PdCoO2(01−11) covered by Cu3Au(111); ML-r2SCAN+rVV10 (remark: this method failed a lab check); work of separation: 2.0 J/m²